Estimated by a model fitted to DFT

ML-predicted r2SCAN+rVV10 gives Hf3Si2(110) [P4/mbm] on a Pd2Si(11-21) [P-62m] substrate a work of separation of 3.93 J m-2.